Estimated by a model fitted to DFT

CuAu3(111) grown on Al(100) by ML-predicted r2SCAN+rVV10 -> W_sep 2.68 J/m^2
P63/mmc AuSn(10-11) on P63/mmc V2AlC(10-10) by ML-predicted r2SCAN+rVV10 -> W_sep 1.75 J/m^2
Dy(0001) grown on YGa2(0001) by ML-predicted r2SCAN+rVV10 -> W_sep 2.71 J/m^2
Pm-3m SrMg(111) on P-3m1 CaMg2N2(0001) by ML-predicted r2SCAN+rVV10 (remark: this method failed a lab check: work of separation) -> W_sep 1.02 J/m^2
I4/mmm MoSi2(001) on P42/mnm MgF2(100) by ML-predicted r2SCAN+rVV10 (remark: this method failed a lab check: work of separation) -> W_sep 0.47 J/m^2
Rh(001) on top of Al-terminated Nb2AlC(0001) by ML-predicted r2SCAN+rVV10 (remark: this method has passed no lab check, and failed one on pairs that react) -> W_sep 5.77 J/m^2
Ni(100) grown on BaHCl(101) by ML-predicted r2SCAN+rVV10 (remark: this method failed a lab check: work of separation) -> W_sep 1.19 J/m^2
CuAl(001) grown on ErMg(100) by ML-predicted r2SCAN+rVV10 -> W_sep 3.17 J/m^2